Estimates, from a fitted model

The standard ML-estimated elastic constant C44 of AgI8K3Re is 5.4 GPa.

OK so BaO4Pd3 has an ML-estimated elastic stiffness constant C44 of 53 GPa.